Every entry in this file is a machine-learned estimate of what the listed functional would return, not a calculated or measured result. Some random noise has been added.

The short answer is that the surrogate HSE06 interstitial trapping energy for the Be3V cluster in germanium with W at an interstitial site attached (remark: all defects neutral) is about 2.41 eV.
The neutral-pair binding energy (positive when the pair is more stable than its separate neutral parts) obtained with surrogate HSE06 for substitutional Br on the O site and Ni occupying one Al site on neighbouring sites in α-Al2O3 is about 2.50 eV.
The surrogate HSE06 value of the defect-pair binding energy for zircon, ZrSiO4 with interstitial vanadium sitting right next to the Mo-on-Zr substitution (remark: all defects neutral) is 5.30 eV.
Estimated segregation energy (final minus initial energy as the dopant leaves the semiconductor interior for the best interface site) for a substitutional As atom where RhSi meets Si(001) (remark: an idealized interface) (surrogate r2SCAN): about -0.46 eV.
For the overall cluster binding energy (all species neutral, positive when more stable than the fully separated parts) of the Be3SV cluster in Ge (Fd-3m), surrogate HSE06 yields 4.1 eV.
What does surrogate HSE06 give for the pair binding strength (energy by which the neutral pair lies below its separate neutral constituents) of P occupying one O site as a nearest neighbour of Bi on the O sublattice in bixbyite In2O3? about 0.22 eV.
For substitutional H on the O site and the Ru interstitial in adjacent positions in the bixbyite In2O3 lattice, surrogate HSE06 gives the neutral-pair binding energy as 1.5 eV.
The entry for the Pt(111)/ReO3(110) (rhenium trioxide structure) junction incorporating 1.3e15 B atoms per square centimetre (remark: this method has passed no lab check, and failed one on pairs that react) records the surrogate r2SCAN+rVV10 interfacial work of separation (both surfaces relaxed, impurity retained by the one that binds it more strongly) as about 1.6 J/m2.
Modelling Na(110) on B-ended rhombohedral MoB2-type MoB2(0001) with 4.2e14 atoms/cm² of Si where the two meet (remark: this method has passed no lab check, and failed one on pairs that react) with surrogate r2SCAN+rVV10, one finds that the relaxed work of adhesion is about 1.76 J/m².
